Machine-learning estimates, not calculations

At the ML-predicted r2SCAN+rVV10 level, Cs$_2$PbCl$_6$(110)/TlCl(110) shows an interface separation energy of 0.22 J/m^2.
According to ML-predicted r2SCAN+rVV10, Rh(110)/VN(100) has an interface separation energy of 2.87 J/m^2.
At the ML-predicted r2SCAN+rVV10 level, Im-3m K(110) on Fd-3m ZrW2(110) shows an interface separation energy of 1.13 J/m^2.
At the ML-predicted r2SCAN+rVV10 level, a Pt$_3$Sn(111) coating on TiO$_2$(101) (anatase structure) (remark: this method failed a lab check: a work of adhesion's change between two substrates) shows a work of interfacial separation per unit area of 0.74 J/m^2.
At the ML-predicted r2SCAN+rVV10 level, NbAs$_2$(10-1)/rhombohedral InSe(0001) (remark: this method failed a lab check: work of separation) shows an interface separation energy of 0.27 J/m^2.
At the ML-predicted r2SCAN+rVV10 level, HoMg(100)/PbClF(001) (remark: this method failed a lab check: work of separation) shows an interface separation energy of 1.66 J/m^2.
At the ML-predicted r2SCAN+rVV10 level, ScSb(100)/PdTe(10-10) shows an interface separation energy of 0.69 J/m^2.
At the ML-predicted r2SCAN+rVV10 level, Mo$_3$Si(111)/Zr$_2$N$_2$S(0001) (remark: this method failed a lab check: work of separation) shows an interface separation energy of 3.04 J/m^2.
At the ML-predicted r2SCAN+rVV10 level, Pm-3m PrCd(111) on P-6m2 InSe(0001) (remark: this method failed a lab check: work of separation) shows an interface separation energy of 1.74 J/m^2.
According to ML-predicted r2SCAN+rVV10, CuAl$_2$(110)/Nb$_6$C$_5$(110) has an interface separation energy of 2.89 J/m^2.
At the ML-predicted r2SCAN+rVV10 level, Sc$_2$C(10-10)/LaInO$_3$(100) (remark: this method failed a lab check: work of separation) shows an interface separation energy of 2.57 J/m^2.
At the ML-predicted r2SCAN+rVV10 level, Fd-3m ZrW2(111) on F-43m CdTe(110) (remark: this method failed a lab check: work of separation) shows an interface separation energy of 2.06 J/m^2.
At the ML-predicted r2SCAN+rVV10 level, an AgMg(110) coating on Nb$_2$C(0001) (anti-CdI2 structure) (remark: this method has passed no lab check, and failed one on pairs that react) shows a work of interfacial separation per unit area of 3.21 J/m^2.
According to ML-predicted r2SCAN+rVV10, SmRh(111)/BaNb$_7$O$_9$(001) has an interface separation energy of 2.42 J/m^2.
According to ML-predicted r2SCAN+rVV10, HfW$_2$(110)/TmAu(100) has an interface separation energy of 3.91 J/m^2.
According to ML-predicted r2SCAN+rVV10, Hf$_5$Te$_4$(110)/Ru$_7$B$_3$(10-10) has an interface separation energy of 2.61 J/m^2.
According to ML-predicted r2SCAN+rVV10, TbHg(100)/Cr$_3$C(011) has an interface separation energy of 3.83 J/m^2.
According to ML-predicted r2SCAN+rVV10, Zn(0001) on Mo-ended Mo2B(001) (CuAl2 structure) (remark: this method has passed no lab check, and failed one on pairs that react) has a work of interfacial separation per unit area of 3.3 J/m^2.
At the ML-predicted r2SCAN+rVV10 level, Pt(001) on Ti-ended Ti3SiC2(0001) (312 MAX structure) (remark: this method has passed no lab check, and failed one on pairs that react) shows a work of interfacial separation per unit area of 6.78 J/m^2.
According to ML-predicted r2SCAN+rVV10, I4/mmm SnF4(001) on P-3m1 MgAl2C2(0001) has an interface separation energy of 1.23 J/m^2.
According to ML-predicted r2SCAN+rVV10, In(101)/BaNiF$_6$(11-20) (remark: this method failed a lab check: work of separation) has an interface separation energy of 1.89 J/m^2.
According to ML-predicted r2SCAN+rVV10, rhombohedral LaAlO$_3$(10-14)/Ca$_2$Ta$_2$O$_7$(110) has an interface separation energy of 1 J/m^2.
According to ML-predicted r2SCAN+rVV10, Zr$_5$Si$_3$(10-10)/YH$_2$(111) has an interface separation energy of 2.16 J/m^2.
According to ML-predicted r2SCAN+rVV10, Pm-3m TiIr3(100) on C2/m TaSb2(10-1) has an interface separation energy of 2.82 J/m^2.